Calculated results with some random noise added

rutile TiO2, empty Ti lattice site in the first coordination shell of one F atom in place of a host O atom / approximate HSE06 (remark: sensitive to the host's soft mode; F_O–v_Ti(+2) can rearrange into a lower defect; the host may rearrange around F_O–v_Ti(+2); a lower state of F_O–v_Ti(+2) may be missing; F_O–v_Ti can rearrange into a lower defect; the host may rearrange around v_Ti(0)) / binding energy when E_F lies at the host's own trapped hole's level: 0.68 eV
MgO in Fm-3m, Na on Mg's site next to a vacancy of O / approximate HSE06 / binding energy (positive if they attract) (Na_Mg(-1) + v_O(+1) → Na_Mg–v_O(0)): 0.96 eV
HfZrO4 in Pc, -1 state of interstitial H, ordered ferroelectric / approximate r2SCAN / migration barrier (along [0 0 1]): 0.73 eV
zinc-blende CdTe in F-43m, substitutional P on the Te sublattice / approximate HSE06 (remark: the host may rearrange around P_Te(+1)) / transition level above valence band (+1/-1): 0.11 eV
cuprite Cu2O, substitutional sodium on the copper sublattice paired with interstitial hydrogen / approximate HSE06 / binding energy with pair and constituents neutral: 0.11 eV
ZrSiO4 in I41/amd, Cu in interstitial configuration, q = +2, zircon-type, unpaired electrons: 1 / approximate r2SCAN / migration barrier (along [0 0 1]): 0.21 eV
wurtzite AlN, complex of Ca at an Al site and a Hf atom occupying an Al site / approximate HSE06 / transition level above valence band (0/-1): 5.88 eV
α-quartz SiO2, S on the O site paired with a vacant Si site / approximate HSE06 (remark: S_O–v_Si(-4) may not be converged; v_Si(-4) may not be converged) / complex binding energy, S_O(0) + v_Si(-4) → S_O–v_Si(-4): 1.4 eV
bulk 2H-MoS2, complex of nitrogen in place of one sulfur atom and a Ta_Mo substitution / approximate HSE06 / ε(-1/-2) referenced to the valence band edge: 1.13 eV
monoclinic ZrO2 in P21/c, nearest-neighbour pair of Sr occupying one Zr site and the Ge-on-Zr substitution / approximate HSE06 (remark: the host may rearrange around Ge_Zr–Sr_Zr(+1); a lower state of Ge_Zr–Sr_Zr(+1) may be missing; the host may rearrange around Sr_Zr(0)) / association energy for Ge_Zr(+1) + Sr_Zr(0) → Ge_Zr–Sr_Zr(+1): 1.41 eV
LaAlO3 in R-3c, Ru_i [+1], rhombohedral, unpaired electrons: 1 / approximate r2SCAN / diffusion barrier (in all three dimensions): 2.18 eV
BN, diffusing Li interstitials, q = +1, hexagonal / approximate r2SCAN / migration barrier (within the (0 0 1) plane): 0.89 eV
orthorhombic disilicon dinitride oxide, vanadium interstitial migration, +2 charge state, unpaired electrons: 3 / approximate DFT (r2SCAN) / E<sub>m</sub> along [0 0 1]: 0.82 eV
c-Si, substitutional Sb on the Si sublattice paired with a C_i interstitial / approximate HSE06 / thermodynamic 0/-1 level above the valence band: 0.8 eV
monoclinic Ga2O3, Li substituting for Ga and the Sn-on-Ga substitution on neighbouring sites / approximate HSE06 / E_B (neutral): 3.33 eV
wurtzite ZnO, Ag_Zn-Mg_Zn complex / approximate HSE06 / binding energy of the +1 complex: 0.03 eV